Ta2NiCo3 (space group P4/mmm) / ML-r2SCAN meta-GGA / R(550 nm) 54.0 %
Cu1 Ga2 Si4 (space group R-3m, No. 166) / ML-r2SCAN meta-GGA / R(550 nm) 49.8 %
Ti2RuGe2 (space group P4/mbm) / ML-r2SCAN meta-GGA / R(550 nm) 50.7 %
Zn2AlSc (space group P4/mmm) / ML-r2SCAN meta-GGA / R(550 nm) 54.7 %
Cr4 Ga5 Ni9 V8 W6 (space group P4/mmm, No. 123) / ML-r2SCAN meta-GGA / R(550 nm) 58.1 %
In1 Zn15 (space group Pmmm, No. 47) / ML-r2SCAN meta-GGA / R(550 nm) 83.6 %
Ca6Cu3Ni2Au (space group Pm) / ML-r2SCAN meta-GGA / R(550 nm) 57.8 %
Ga1 Hf2 Ni5 Si2 (space group P4/mbm, No. 127) / ML-r2SCAN meta-GGA / R(550 nm) 49.4 %
Al1 Ir1 Yb1 (space group P4/nmm, No. 129) / ML-r2SCAN meta-GGA / R(550 nm) 52.6 %
Ce4Zr2BiSe6 (space group Cmme) / ML-r2SCAN meta-GGA / R(550 nm) 30.3 %
Ag1 Cu2 Pd3 (space group P4/mmm, No. 123) / ML-r2SCAN meta-GGA / R(550 nm) 58.9 %
Bi1 Mg4 Pd10 Zn4 (space group P2_12_12_1, No. 19) / ML-r2SCAN meta-GGA / R(550 nm) 58.5 %
B1 Ga1 In2 Sc1 (space group P4/nmm, No. 129) / ML-r2SCAN meta-GGA / R(550 nm) 62.6 %
Ag4 Pt1 (space group Immm, No. 71) / ML-r2SCAN meta-GGA / R(550 nm) 63.5 %
Ga2 Ge1 In2 Sr3 Ta1 (space group Cmmm, No. 65) / ML-r2SCAN meta-GGA / R(550 nm) 51.4 %
Ca2 Mg2 Sb4 Zn3 (space group Fmmm, No. 69) / ML-r2SCAN meta-GGA / R(550 nm) 47.9 %
Au2 Ca1 Os4 (space group P4_2/mnm, No. 136) / ML-r2SCAN meta-GGA / R(550 nm) 58.8 %
Ag4 Ga3 Sb1 Sr2 (space group P-4m2, No. 115) / ML-r2SCAN meta-GGA / R(550 nm) 63.0 %
Ca3Y2Rh2 (space group C2/m) / ML-r2SCAN meta-GGA / R(550 nm) 49.9 %
UPt4Au (space group C2/m) / ML-r2SCAN meta-GGA / R(550 nm) 56.9 %
In5 Ni1 Sr1 (space group P4/mmm, No. 123) / ML-r2SCAN meta-GGA / R(550 nm) 70.0 %
Y2RuPtIr4 (space group Amm2) / ML-r2SCAN meta-GGA / R(550 nm) 62.1 %
Au2 Fe1 Ta1 (space group P4/mmm, No. 123) / ML-r2SCAN meta-GGA / R(550 nm) 57.4 %
Ti2VGa (space group P4/mmm) / ML-r2SCAN meta-GGA / R(550 nm) 52.7 %
Mn3 Pt1 Ru4 (space group R-3m, No. 166) / ML-r2SCAN meta-GGA / R(550 nm) 64.0 %
Au4Zn3 (space group I4/mmm) / ML-r2SCAN meta-GGA / R(550 nm) 77.9 %
Ba8Zn3Co4Ag2Au (space group Cmce) / ML-r2SCAN meta-GGA / R(550 nm) 50.0 %
Au3 Cu11 Ga12 Mg8 Y8 (space group P4/nmm, No. 129) / ML-r2SCAN meta-GGA / R(550 nm) 54.4 %
Dy3 La3 Lu1 Pr9 (space group Pm-3m, No. 221) / ML-r2SCAN meta-GGA / R(550 nm) 63.1 %
As8 N2 Sc4 Sr4 Ta3 (space group R-3m, No. 166) / ML-r2SCAN meta-GGA / R(550 nm) 37.1 %
Cu2 Mg1 Pd1 Sc3 Zn13 (space group P-4, No. 81) / ML-r2SCAN meta-GGA / R(550 nm) 59.1 %
Ba1 Cu5 In2 (space group Immm, No. 71) / ML-r2SCAN meta-GGA / R(550 nm) 69.4 %